Predictions of a model fitted to DFT for possibly hypothetical materials (not simulated directly)

La₀.₈Ta₀.₂O₁.₇/InAs interface / ML-r2SCAN with hybrid band edges (remark: a learned potential made the glass; this method failed a lab check) / electron barrier: 3.43 eV